Machine-learning estimates for real and hypothetical materials (not simulated directly):

When CaHgZn2S4 (I-42m) (at 300 K) is calculated with ML-DFT-r2SCAN, the isotopically pure lattice thermal conductivity is 1.73 W/(m K).
When AuRb3Ge4 (Pmmn, orthorhombic) (absolute temperature 300 K) is calculated with ML-DFT-r2SCAN, the isotopically pure lattice thermal conductivity is 0.56 W/(m K).
We ran ML-DFT-r2SCAN on GeSCl2 (C2) (at 300 K) and found that its isotopically pure lattice thermal conductivity is 0.81 W/(m K).
When SnBaTe2 (R-3m, rhombohedral) is calculated with ML-r²SCAN+rVV10, the mean lattice thermal conductivity with one isotope of each element at 300 K by the Boltzmann equation in r2SCAN is 0.95 W/(m K).
When CdGaPS (Pca21) (temperature: 300) is calculated with ML-DFT-r2SCAN, the mean lattice thermal conductivity with one isotope of each element at 300 K by the Boltzmann equation in r2SCAN is 12.3 W/(m K).
When PGeSe (R-3m, rhombohedral) is calculated with ML-r²SCAN+rVV10, the mean lattice thermal conductivity with one isotope of each element at 300 K by the Boltzmann equation in r2SCAN is 16.4 W/(m K).
We ran ML-DFT-r2SCAN on cubic NaClO3 (absolute temperature 300 K) and found that its isotopically pure lattice thermal conductivity is 1.32 W/(m K).
When Bi7Ba2Cl15O3F8 (Amm2, orthorhombic) (absolute temperature 300 K) is calculated with ML-r²SCAN+U, the isotopically pure lattice thermal conductivity is 0.67 W/(m K).
When Ga2FeGeO6 (C2/c, monoclinic) (absolute temperature 300 K) is calculated with ML-r²SCAN+U, the isotopically pure lattice thermal conductivity is 14.8 W/(m K).
When AgY3GeSe7 (P63, hexagonal) (absolute temperature 300 K) is calculated with ML-r²SCAN+rVV10, the isotopically pure lattice thermal conductivity is 1.03 W/(m K).
We ran ML-r²SCAN+rVV10 on VO5As (P42/mbc, tetragonal) (absolute temperature 300 K) and found that its isotopically pure lattice thermal conductivity is 6.2 W/(m K).
When VClF (P4/nmm, tetragonal) (absolute temperature 300 K) is calculated with ML-DFT-r2SCAN, the isotopically pure lattice thermal conductivity is 10.1 W/(m K).
When Be3ZnON2 (P4/mmm) (at 300 K) is calculated with ML-DFT-r2SCAN, the isotopically pure lattice thermal conductivity is 25.9 W/(m K).
We ran ML-r²SCAN+rVV10 on CdBe3Se4 (P21/m) and found that its mean lattice thermal conductivity with one isotope of each element at 300 K by the Boltzmann equation in r2SCAN is 9.1 W/(m K).
When IrCaRbH6 (F-43m, cubic) (temperature: 300) is calculated with ML-DFT-r2SCAN, the mean lattice thermal conductivity with one isotope of each element at 300 K by the Boltzmann equation in r2SCAN is 5.3 W/(m K).
When SnCr5S8 (P1, triclinic) is calculated with ML-r²SCAN+rVV10, the mean lattice thermal conductivity with one isotope of each element at 300 K by the Boltzmann equation in r2SCAN is 2.23 W/(m K).
When LiGdNi8Mo2O15 (Cmc21) is calculated with ML-DFT-r2SCAN, the mean lattice thermal conductivity with one isotope of each element at 300 K by the Boltzmann equation in r2SCAN is 5.6 W/(m K).
We ran ML-r²SCAN+rVV10 on BaMnSc2S5 (Pnma) (at 300 K) and found that its isotopically pure lattice thermal conductivity is 2.18 W/(m K).
We ran ML-r²SCAN+rVV10 on SbMgO2F (P4mm) (at 300 K) and found that its isotopically pure lattice thermal conductivity is 8.8 W/(m K).
When ordered Mg0.25Cd0.75S (I-42m, tetragonal) (absolute temperature 300 K) is calculated with ML-r²SCAN+rVV10, the isotopically pure lattice thermal conductivity is 7.3 W/(m K).
We ran ML-r²SCAN+U on ReTl2O5 (P321, trigonal) (absolute temperature 300 K) and found that its isotopically pure lattice thermal conductivity is 0.49 W/(m K).
We ran ML-r²SCAN+U on V3WP6O24 (P1, triclinic) (absolute temperature 300 K) and found that its isotopically pure lattice thermal conductivity is 2.04 W/(m K).
We ran ML-r²SCAN+rVV10 on Hg3Ni2Na16B2Te14 (C2/m, monoclinic) (absolute temperature 300 K) and found that its isotopically pure lattice thermal conductivity is 0.40 W/(m K).
When Ti3Ca4GeN8 (P-1, triclinic) (absolute temperature 300 K) is calculated with ML-DFT-r2SCAN, the isotopically pure lattice thermal conductivity is 2.91 W/(m K).